Estimated by a model fitted to DFT

## hexagonal GaN, single N vacancy and Y at a site normally held by Ga on neighbouring sites
ML-estimated HSE06 results
remark: shallow levels aren't counted
transition level above valence band (+2/+1): 0.49 eV